# A fitted model's guesses for real and hypothetical materials (not calculations)

W3Ir on amorphous Al2O3 by ML-r²SCAN (remark: a learned potential made the glass; this method failed a lab check) => effective work function (EWF) 4.26 eV
CuBSe2 (space group No. 122), N incorporated on the Se sublattice (NSe), under the most favorable growth conditions for the defect by ML-r²SCAN with HSE06 band edges (remark: further charges may be stable) => formation energy (E_F = E_g/2) 2.03 eV
AlAs0.125Sb0.875/In0.75Al0.25As on Al0.4375Ga0.5625Sb(001) by ML-HSE06 with spin–orbit coupling (remark: this method failed a lab check) => conduction band offset (second layer relative to the first layer) -1.06 eV
a-WTe (atomic ratio W:Te = 11:89) by ML-r²SCAN+rVV10 (remark: a learned potential made the glass) => density 5.94 g/cm3
HgAl2SiAs4 (space group I-4), (100) surface by ML-r²SCAN => γ_surf 0.77 J/m^2
K3ScAs2O8(100) surface (space group No. 4) by ML-r²SCAN => γ_surf 0.51 J/m^2
BaSr2Ca2F10 (space group I4/mmm), (105) surface by ML-r²SCAN => IP 7.86 eV
Rh2Al2Zn3 (space group R-3m) by ML-r²SCAN => modulus of elasticity in shear 51 GPa
Y6RhAg5 (space group Pccn) by ML-r²SCAN => estimated energy gap 0.00 eV
Be8SiC5 (space group No. 119), B incorporated on the C sublattice (BC) by ML-HSE (remark: further charges may be stable) => E(+/0) - E_VBM 0.01 eV
Bi4Ga3AgMg(100) surface (space group No. 215) by ML-r²SCAN+rVV10 => γ_surf 0.52 J/m^2
PdIrCo (space group No. 59) by ML-r²SCAN => Drude plasma energy ħΩ_p 4.98 eV